Surrogate-model predictions

{"formula": "diamond cubic Si", "sg": "Fd-3m", "case": "Al replacing a Si atom paired with an extra, interstitial K atom", "xc": "ML-HSE06", "complex binding energy with E_F at mid-gap [eV]": 0.58}
{"formula": "zinc-blende InP", "sg": "F-43m", "case": "Ga occupying one P site as a nearest neighbour of substitutional B on the In site", "xc": "ML-HSE06", "remark": "shallow levels aren't counted", "thermodynamic +1/0 level above the valence band [eV]": 0.61}
{"formula": "HfSiO4", "sg": "I41/amd", "case": "interstitial Ar atom in charge state -2, zircon-type", "xc": "ML-estimated r2SCAN", "migration enthalpy [eV]": 0.6}
{"formula": "beta-Ga2O3", "case": "Mg on Ga's site next to Ni on Ga's site", "xc": "ML-estimated HSE06", "remark": "shallow levels aren't counted", "E(-1/-2) − E_VBM [eV]": 1.97}
{"formula": "bixbyite In2O3", "case": "Ga_In-V_In pair", "xc": "ML-HSE06", "remark": "shallow levels aren't counted", "(0/-3) level measured from the valence band maximum [eV]": 2.16}
{"formula": "rhombohedral perovskite LaAlO3", "case": "As on La's site next to a vacancy of O", "xc": "ML-HSE06", "remark": "shallow levels aren't counted", "E(0/-1) − E_VBM [eV]": 3.89}
{"formula": "zinc-blende BN", "case": "Br on N's site next to a vacancy of N", "xc": "ML-predicted HSE06", "fixed-charge binding energy for Br_N(+2) + v_N(+1) → Br_N–v_N(+3) [eV]": -0.84}
{"formula": "2H-WS2", "sg": "P63/mmc", "case": "lutetium on the tungsten site next to a molybdenum atom occupying a tungsten site", "xc": "ML-HSE06", "binding energy of the -1 complex [eV]": -0.15}
{"formula": "Si2N2O", "sg": "Cmc21", "case": "Sn on the Si sublattice paired with N substituting for O at nearest-neighbour distance", "xc": "estimated HSE06", "remark": "shallow levels aren't counted", "ε(0/-1) referenced to the valence band edge [eV]": 2.1}
{"formula": "bulk 2H-MoS2", "case": "Ta(i) carrying total charge +2", "xc": "estimated r2SCAN", "migration enthalpy [eV]": 1.67}
{"formula": "α-Al2O3", "case": "Hf_Al-K_Al pair", "xc": "surrogate HSE06", "energy released by the reaction Hf_Al(+1) + K_Al(+1) → Hf_Al–K_Al(+2) [eV]": 0.28}
{"formula": "C", "case": "substitutional I on the C sublattice diffusing with a C vacancy [+1], diamond-cubic", "xc": "surrogate r2SCAN", "migration barrier [eV]": 10.59}
{"formula": "rock-salt MgO", "case": "nearest-neighbour configuration of one Sn atom in place of a host Mg atom and a single Sc atom replacing Mg", "xc": "ML-HSE06", "equilibrium binding energy at mid-gap [eV]": -0.87}
{"formula": "cuprite Cu2O", "case": "Ta in interstitial configuration, q = +5", "xc": "ML-r2SCAN", "migration enthalpy [eV]": 1.18}
{"formula": "HfZrO4", "sg": "Pc", "case": "O vacancy paired with a single Fe atom replacing Zr at nearest-neighbour distance, an ordered alloy", "xc": "estimated HSE06", "remark": "shallow levels aren't counted", "ε(+2/+1) − E_V [eV]": 0.94}
{"formula": "rutile SnO2", "case": "Fe_i in the +4 charge state", "xc": "ML-HSE06", "hopping barrier for long-range diffusion [eV]": 1.11}
{"formula": "SiC", "sg": "P63mc", "case": "In atom at an interstitial site carrying total charge +3, 4H", "xc": "ML-predicted HSE06", "hopping barrier for long-range diffusion [eV]": 2.23}
{"formula": "zinc-blende CdTe", "case": "Zr_Cd with a neighbouring V_Cd in the 0 charge state", "xc": "ML-predicted HSE06", "kinetic barrier to long-range diffusion [eV]": 1.32}
{"formula": "monoclinic HfO2", "case": "Sr at a site normally held by Hf immediately neighbouring one Be atom in place of a host Hf atom", "xc": "ML-estimated HSE06", "remark": "shallow levels aren't counted", "transition level above valence band (0/-1) [eV]": 1.32}
{"formula": "anatase TiO2", "case": "Mn_Ti-S_O complex", "xc": "ML-estimated HSE06", "remark": "shallow levels aren't counted", "thermodynamic +6/+5 level above the valence band [eV]": 1.52}
{"formula": "zinc-blende GeSi", "case": "vanadium interstitial paired with Sn at the Ge position, modeled as an ordered alloy", "xc": "ML-estimated HSE06", "binding energy (positive if they attract) (Sn_Ge(0) + vanadium_i(0) → Sn_Ge–vanadium_i(0)) [eV]": 0.14}
{"formula": "cubic ZnTe", "case": "nearest-neighbour pair of Ta occupying one Zn site and P substituting for Te", "xc": "surrogate HSE06", "binding energy at E_F = mid-gap [eV]": 0.62}
{"formula": "germanium", "case": "complex of zinc in place of one germanium atom and zinc substituting for germanium", "xc": "ML-HSE06", "remark": "shallow levels aren't counted", "-2/-3 thermodynamic level (from VBM) [eV]": 0.49}
{"formula": "wurtzite GaN", "sg": "P63mc", "case": "Mn at a site normally held by Ga and one Ni atom in an interstitial position side by side", "xc": "ML-HSE06", "binding energy of the neutral pair [eV]": 1.57}
{"formula": "crystalline InGaZnO4, with Ga and Zn ordered in rows", "case": "one W atom in place of a host Zn atom and substitutional Mg on the In site side by side", "xc": "surrogate HSE06", "remark": "shallow levels aren't counted", "charge transition level (+1/0) below the conduction band minimum [eV]": 0}
{"formula": "AlN", "case": "Ga on interstitial sites carrying total charge -1, wurtzite", "xc": "ML-r2SCAN", "energy barrier for diffusion (excluding formation) [eV]": 1.37}
{"formula": "monoclinic ZrO2", "case": "I on O's site next to In on Zr's site", "xc": "ML-predicted HSE06", "energy gain upon I_O(+1) + In_Zr(-1) → I_O–In_Zr(0) [eV]": 0.86}
{"formula": "2H-WSe2", "sg": "P63/mmc", "case": "P at a site normally held by W immediately neighbouring the P-on-Se substitution", "xc": "surrogate HSE06", "remark": "shallow levels aren't counted", "0/-1 charge-state transition energy above the VBM [eV]": 0.78}
{"formula": "quartz-type GeO2", "case": "nearest-neighbor pair of substitutional lanthanum on the germanium sublattice and fluorine substituting for oxygen", "xc": "ML-predicted HSE06", "pair binding energy (F_O(+1) + La_Ge(-1) → F_O–La_Ge(0)) [eV]": 2.05}
{"formula": "TiSi2", "sg": "Fddd", "case": "Pt_Si-V_Si pair, C54", "xc": "surrogate r2SCAN", "diffusion barrier [eV]": 1.37}
{"formula": "zinc-blende ZnS", "case": "one Cl atom in place of a host S atom adjacent to Mo occupying one Zn site", "xc": "surrogate HSE06", "E_B (neutral) [eV]": 1.19}
{"formula": "tetragonal SrTiO3", "sg": "I4/mcm", "case": "nearest-neighbor pair of a P_O substitution and a Na_Ti substitution", "xc": "ML-HSE06", "remark": "shallow levels aren't counted", "E(0/-2) − E_VBM [eV]": 2.18}